Output of a DFT surrogate for real and hypothetical materials (not simulated directly).

When Rb2Sr2ScAg2Sb3Se10 (P2/m) is calculated with ML-r2SCAN+rVV10 shifted to the HSE06 gap, the refractive index at 589 nm is 3.93.

We ran ML-r²SCAN on Ni₉Mg₂Zr (R3̄m, No. 166) and found that its mean interband ε2 from 800 to 2500 nm is 55.4.